Estimates from a network trained on simulations for real and hypothetical materials.

Calculations on La2PdRuAs (P4/mmm) with ML-r²SCAN yield a Fermi velocity vF (rms) of 5.88 ×10⁵ m/s.

Calculations on ZrGeTe4(010) on a tetragonal BaTiO3(210) substrate with ML-r2SCAN+rVV10 yield an interface dipole potential of 0.47 eV.

Calculations on ScCrS2Cl2 (F-43m) with ML-r2SCAN+U+rVV10 yield an E(VB) − E(VB−1) in the spin channel of the valence-band maximum of 0.007 eV.

With ML-r²SCAN, we obtain for CaS(IrO4)2 (Pnn2) (calculated at 300 K) a median mean free path of heat carriers of 17.7 nm.

Calculations on Hg5ZrTi4O15 (R-3m) with ML-r2SCAN shifted to the HSE06 gap yield a long-wavelength refractive index of 2.46.

Calculations on RuNbPt2 (P4/mmm) with ML-r²SCAN yield a spectral reflectance R(λ) at 550 nm of 64.0 %.

Calculations on VZn4 (I4/m) with ML-r²SCAN yield a P-wave velocity VP of 4.85 km s⁻¹.

With ML-r2SCAN+rVV10 shifted to the HSE06 gap, we obtain for SrYLiS3 (C2/m) a photovoltaic efficiency limit of a 0.5 μm film from direct optical transitions of 1.6 %.

With ML-r2SCAN + spin-orbit coupling, we obtain for La2ZnS4 (P21/m) a linear spin-splitting coefficient for holes of 0.0000 eV Å.

Calculations on K2CuNbS4 (Fddd) with ML-r2SCAN+rVV10 yield an elastic stiffness C44 of 2.6 GPa.

Calculations on Nb3Te2S10Br10 (I4/mcm) with ML-r2SCAN+rVV10 yield a hole effective mass along [001] of 4.1 m0.

With ML-r²SCAN, we obtain for La3Al3Co2Pt (P-3m1) a Debye-averaged speed of sound of 2.28 km s⁻¹.

Calculations on CaMnZr2Se6 (Fdd2) with ML-r²SCAN yield a saturation magnetisation μ_0M_s of 0.000 T.

With ML-r²SCAN, we obtain for BaGaPO (P63mc) a first-order pressure coefficient of the electronic gap of 33 meV/GPa.

With ML-r²SCAN, we obtain for VAg (P4/mmm) a ratio of absorption cross-section to particle volume for a small sphere suspended in water at wavelengths of 700 to 1350 nm of 5.14 μm²/μm³.

With ML-r2SCAN+rVV10, we obtain for La8Fe3PtMn4 (R-3m) an imaginary part of the interband dielectric function at 1.5 eV of 27.9.